Formula & Symmetry & Theory & Mean electron mass [m_e] \\
\hline
YCu(AsO4)2 & C2/m & ML-r2SCAN & 6.1 \\
Cs$_6$V$_7$Cr$_2$O$_{20}$ & #14 & ML-r2SCAN+U & 27.0 \\
TlHgClF2 & P21/m & ML-r2SCAN+rVV10 & 0.74 \\
ordered Rb$_{0.5}$Li$_{0.5}$AcO$_2$ & #63 & ML-r2SCAN+U & 0.58 \\
FeGa$_2$I$_2$Br$_2$ & #12 & ML-r2SCAN+rVV10 & 2.12 \\
KCuHgSe2 & Cmme & ML-r2SCAN+rVV10 & 0.40 \\
Sr$_2$InO$_3$F & #129 & ML-r2SCAN & 0.39 \\
SnP$_2$PtF$_{14}$ & #2 & ML-r2SCAN+rVV10 & 6.4 \\